compound, space group, theory, mean linear thermal expansion coefficient at 300 K from r2SCAN [ppm/K]
Ti2WGa, Immm, "ML-r2SCAN, quasi-harmonic to first order", 7.4